Estimates, from a fitted model

Each compound, then its ML-estimated volume modulus [GPa]
Sr1.32La0.68CoBiO6: 129
InS2: 52
Be3Al1.99Cr0.01Si6O18: 179
Y2CoCl2O9: 59
CaSb2O4: 36.0
Ce2SnC: 66
Cu0.45Mn0.55SeO3: 40.8
Zn(ClO3)2: 20.9
Tl3Mo3N: 88
RhCrFeAl: 186
Mg1.5Mn1.5O4 (Fd-3m, cubic): 168
Hf2.86S2.52O1.48: 138
CrIO4: 66
thulium tantalate: 169
Mo3Sb6.65Te0.35: 113
NaSrZn2F7: 62
Zn2CoF7: 87
PH0.05N0.95O: 59
PbS4Te2 (Pnma): 24.1
NaF·H2O (Pnma, orthorhombic): 23.8
K7Pt4: 22.5
Mn3GeC2: 175
Ta0.18W0.82B: 346
LaGaB2Pd2: 141